Surrogate-model predictions for possibly hypothetical materials (not simulated directly):

Cmcm CaSO4(001) on F-43m AlP(100), fit 2 by ML-r2SCAN+rVV10 (remark: this method failed a lab check) -> work of separation 0.62 J/m²
cubic HfO2(111) covered by orthorhombic BaCu2S2(100) by ML-r2SCAN+rVV10 (remark: this method failed a lab check) -> work of separation 0.83 J/m²
tetragonal Ga2AsP(100) [zincblende (110)] covered by orthorhombic SiSe2(010), fit 3 by ML-r2SCAN+rVV10 (remark: this method failed a lab check) -> work of separation 0.21 J/m²
orthorhombic Sr3GeO(010) covered by MAX-phase Ti2GaN(0001) by ML-r2SCAN+rVV10 (remark: this method failed a lab check) -> work of separation 1.72 J/m²